Estimates from a network trained on simulations for materials that may not exist:

When ThIr5 (10-10) on top of TiCoSb (100) is calculated with ML-r2SCAN+rVV10 (remark: this method failed a lab check), the work of separation is 3.62 J/m². We ran ML-r2SCAN with HSE06 band edges on 3C-SiC (110) covered by V2C (remark: this method failed a lab check) and found that its electron barrier is 0.47 eV. When a neutral Bi vacancy in Ti3Bi2 in R-3m (Bi-rich) is calculated with ML-DFT (r2SCAN), the defect formation energy is 2.81 eV. When CdZnTe2 (110) covered by Ti5Si3 is calculated with ML-DFT (r2SCAN), the interface energy is 0.98 J/m². We ran ML-r2SCAN+rVV10 with HSE06 band edges on an Ag (001)/quartz-type GeO2 (0001) stack and found that its electron barrier is 0.22 eV. When BaSrGa4Se8 in Fddd is calculated with ML-hybrid DFT (HSE06), the predicted band gap is 2.81 eV. We ran ML-DFT (r2SCAN) on Na2Nb2GeS6 in P-6 and found that its hole mass is 1.12 m_e. When ScRhN2 in P41 (temperature: 300) is calculated with ML-DFT (r2SCAN), the mean lattice thermal conductivity with one isotope of each element at 300 K by the Boltzmann equation in r2SCAN is 22.4 W/(m K). When non-crystalline AsSeS (atomic ratio As:Se:S = 39:26:35) is calculated with ML-r2SCAN+rVV10 (remark: a learned potential made the glass), the density is 3.66 g/cm³. When amorphous Cu90Y10 is calculated with ML-DFT (r2SCAN) (remark: a learned potential made the glass), the density is 8.05 g/cm³. When Ag6HgF8 in C2/m is calculated with ML-hybrid DFT (HSE06), the predicted band gap is 1.55 eV. When TbAlCrB16 in P42/m is calculated with ML-DFT (r2SCAN), the shear modulus is 148 GPa. When Li on Mg's site in Mg2SiSe4 in Pnma (in the growth that favours it most) is calculated with ML-r2SCAN with HSE06 band edges (remark: further charges may be stable), the formation energy with Fermi level in mid gap is -0.25 eV. We ran ML-DFT (r2SCAN) on Lu2GeO5 in P1 and found that its hole mass is 4.4 m_e. We ran ML-DFT (r2SCAN) on rhombohedral GaF3 and found that its hole mass is 7.0 m_e. When Ba3SeO6 in Cmc21 (carriers: electrons) is calculated with ML-HSE06 with spin-orbit coupling where it matters, over all directions, the mean electron mass is 0.59 m_e. When a tin-on-antimony substitution in RuSb2 in P43212 is calculated with ML-r2SCAN with HSE06 band edges (remark: further charges may be stable), the transition level above valence band (0/-1) is 0.00 eV. When a phosphorus-on-nitrogen substitution in Ca3VN3 in Cmcm is calculated with ML-hybrid DFT (HSE06) (remark: further charges may be stable), the transition level above valence band (0/-1) is 1.78 eV. When the (110) surface of GaRuSbO6 in P42nm (from the bulk band edges) is calculated with ML-hybrid DFT (HSE06), the ionization energy is 7.84 eV. We ran ML-r2SCAN+rVV10 with HSE06 band edges on 1L-Bi2Se3/Os (0001) (remark: this method failed a lab check) and found that its electron barrier is -0.65 eV. We ran ML-HSE06 + SOC on CdS0.375Se0.5625Te0.0625/GaSb, (001) orientation, at the in-plane lattice constant of ZnTe (remark: this method failed a lab check) and found that its electron barrier from the first layer into the second is 0.67 eV. When RbLiMnI4 in I-4 is calculated with ML-hybrid DFT (HSE06), the predicted band gap is 4.33 eV. We ran ML-r2SCAN with HSE06 band edges on an arsenic-on-selenium substitution in MgSe in Fm-3m (remark: further charges may be stable) and found that its transition level above valence band (+1/0) is 0.55 eV. We ran ML-r2SCAN+rVV10 on Rb2NbAgSe2S2 in P63/mcm (at T = 300 K) and found that its isotopically pure lattice thermal conductivity is 0.50 W/(m K). We ran ML-DFT (r2SCAN) on a (11-20) slab of Sc2IrAlH12 in R3m and found that its ionization energy is 6.12 eV. When Sr5Mo2N7 in P-1 is calculated with ML-DFT (r2SCAN), the hole mass is 8.6 m_e. We ran ML-DFT (r2SCAN) on CrRh7 in Fm-3m and found that its plasma frequency is 7.39 eV. When the (11-20) surface of Rh3Cr2S2 in R-3m is calculated with ML-DFT (r2SCAN), the work function is 4.58 eV. When Cu6AuGa3 in P3m1 is calculated with ML-DFT (r2SCAN), the predicted band gap is 0.00 eV. We ran ML-DFT (r2SCAN) on amorphous Ni48Ti26Zr17Co9 (remark: a learned potential made the glass) and found that its density is 7.33 g/cm³. We ran ML-r2SCAN+rVV10 on non-crystalline AlN (atomic ratio Al:N = 41:59, mass density 2.911 g cm⁻³) (remark: a learned potential made the glass) and found that its Young's modulus is 351 GPa. We ran ML-DFT (r2SCAN) on Pd4MnPt5 in P4/mmm and found that its plasma frequency is 5.68 eV.